# Surrogate-model predictions for known or invented materials (not simulated directly)

CsFeIn₂Mg (Pmc2₁) was studied in ML-DFT-r2SCAN, where its cohesive energy equals 2.37 eV/atom.

Within ML-DFT-r2SCAN, NaCoOS (Pmc21) is found to have a cohesive energy of 3.99 eV/atom.

Within ML-DFT-r2SCAN, O₆RaRuTe (P312) is found to have a cohesive energy of 4.65 eV/atom.

Within ML-DFT-r2SCAN, Cs2Bi2Se5 (P1) is found to have a cohesive energy of 2.78 eV/atom.